1. cubic RbF(100) on monoclinic HfSe₃(001): ML-r2SCAN+rVV10 with HSE06 band edges band offset VBM(RbF) − VBM(HfSe₃) -1.92 eV
2. tetragonal InGaSb₂(001) [zincblende (100)] on orthorhombic Ca₂Ge(001), fit 2: ML-r2SCAN+rVV10 with HSE06 band edges band offset VBM(InGaSb₂) − VBM(Ca₂Ge) -0.13 eV
3. cubic BaF₂(110) on cubic CdTe(100): ML-r2SCAN+rVV10 with HSE06 band edges band offset VBM(BaF₂) − VBM(CdTe) -4.60 eV
4. R-3m NaLuS2(10-14) on F-43m CdS(110): ML-r2SCAN+rVV10 with HSE06 band edges band offset VBM(NaLuS₂) − VBM(CdS) -0.11 eV
5. cubic Ag₃PO₄(110) on tetragonal Ba₂ZrO₄(001), fit 2: ML-r2SCAN+rVV10 with HSE06 band edges band offset VBM(Ag₃PO₄) − VBM(Ba₂ZrO₄) 0.06 eV
6. hexagonal MgMoN₂(0001) on orthorhombic CdP₂(010): ML-r2SCAN+rVV10 with HSE06 band edges band offset VBM(MgMoN₂) − VBM(CdP₂) 1.29 eV
7. Immm LiC(101) on P42/mnm SnO2(110), fit 2: ML-r2SCAN+rVV10 with HSE06 band edges band offset VBM(LiC) − VBM(SnO₂) 0.72 eV
8. hexagonal AlN(0001)B on hexagonal AgAlO₂(101̄0): ML-r2SCAN+rVV10 with HSE06 band edges band offset VBM(AlN) − VBM(AgAlO₂) 0.15 eV
9. cubic SrTe(100) on cubic HoAuSn(100): ML-r2SCAN+rVV10 with HSE06 band edges (remark: 4f levels left out) band offset VBM(SrTe) − VBM(HoAuSn) -1.98 eV
10. orthorhombic Si₂N₂O(110) on cubic KF(100): ML-r2SCAN+rVV10 with HSE06 band edges band offset VBM(Si₂N₂O) − VBM(KF) 3.11 eV
11. rhombohedral MgTiO₃(0001) on cubic CdSe(110), fit 2: ML-r2SCAN+rVV10 with HSE06 band edges band offset VBM(MgTiO₃) − VBM(CdSe) -1.81 eV
12. trigonal La₂O₂S(011̄1) on orthorhombic Zn₂SnO₄(001) [spinel (100)]: ML-r2SCAN+rVV10 with HSE06 band edges band offset VBM(La₂O₂S) − VBM(Zn₂SnO₄) 0.69 eV
13. cubic KTaO₃(100) on tetragonal InGaSb₂(112) [zincblende (110)]: ML-r2SCAN+rVV10 with HSE06 band edges band offset VBM(KTaO₃) − VBM(InGaSb₂) -3.35 eV
14. trigonal HfS₂(0001) on cubic CaSe(100): ML-r2SCAN+rVV10 with HSE06 band edges band offset VBM(HfS₂) − VBM(CaSe) -1.42 eV
15. rhombohedral IrF₃(101̄4) on tetragonal BaMoO₄(001), fit 2: ML-r2SCAN+rVV10 with HSE06 band edges band offset VBM(IrF₃) − VBM(BaMoO₄) 2.32 eV
16. Fd-3m CoAl2O4(100) on P63/mmc WSe2(0001): ML-r2SCAN+rVV10 with HSE06 band edges band offset VBM(CoAl₂O₄) − VBM(WSe₂) -2.42 eV